Values estimated by a neural network for materials that may not exist.

Q: What does ML-r2SCAN give for As7 Ca4 Co1 Ir10 Y2 (Pmmm)?
A: The G is 75 GPa.